Approximate values: calculated results with some random noise added.

If approximate hybrid DFT (HSE06) is used for tin incorporated on the hafnium sublattice neighboring calcium incorporated on the hafnium sublattice in baddeleyite-type hafnia (remark: the host may rearrange around Ca_Hf–Sn_Hf(0); the host may rearrange around Ca_Hf(0)), the resulting binding energy (positive if they attract) (between neutral defects) is 0.2 eV.
Approximate hybrid DFT (HSE06) binding energy (positive if they attract) (between neutral defects) for nitrogen incorporated on the carbon sublattice neighboring chlorine incorporated on the carbon sublattice in 4H-silicon carbide: 1.39 eV.
According to approximate HSE06 + SOC, the shift of the electron barrier for Al for Si in plane 2 (site 1, with 1 Ti and 4 Si as neighbours) at a contact of amorphous Ti0.50Si0.50 on Si, sample 7 equals about 0.1 eV.
We consider Ge migration by the interstitial mechanism in ZnS (F-43m, zinc-blende, charge 0), for which the approximate hybrid DFT (HSE06) migration barrier (in all three dimensions) is 0.76 eV.
The approximate DFT (r2SCAN) data give the shift of the band offsets (In0.25Ga0.75As less GaAs) for Sc substituting for Ga or In at the In0.25Ga0.75As/GaAs(001) interface (incorporated dose: 1.56x10^14 at/cm2) as -0.01 eV.
This section concerns oxygen incorporated on the nitrogen sublattice neighboring hafnium incorporated on the aluminum sublattice in w-aluminum nitride, whose transition level above valence band (+1/0) in approximate hybrid DFT (HSE06) is about 4.11 eV.
Checked the approximate r2SCAN+rVV10 with HSE06 band edges valence offset (film less substrate) for tetragonal ZnF2(100) grown on cubic AlAs(110) and got -5.13 eV.
We report the approximate DFT (r2SCAN) migration barrier (in all three dimensions) for Cl migration by the interstitial mechanism in CdTe (F-43m, zinc-blende, charge -1) as 0.81 eV.
The short answer is that the approximate DFT (r2SCAN) segregation energy per defect for model 2 of the (10-15) boundary between Ru grains with the most tightly packed atom removed is -1.84 eV.
